Estimates for ideal, clean interfaces

- Yb(100) [Fm3̄m] on a TaTe₂(201̄) [C2/m] substrate: surrogate r2SCAN+rVV10 interface separation energy 1.63 J m⁻²
- V₃S(100) [I4̄2m] on an YF₃(010) [Pnma] substrate: surrogate r2SCAN+rVV10 (remark: this method failed a lab check: work of separation) interface separation energy 0.85 J m⁻²
- R-3c InF3(0001) on R-3 ZnTiO3(0001): surrogate r2SCAN+rVV10 interface separation energy 1.2 J m⁻²
- TaB(010) [Cmcm] on a SnO₂(100) [P4₂/mnm] substrate: surrogate r2SCAN+rVV10 (remark: this method failed a lab check: work of separation) interface separation energy 4.25 J m⁻²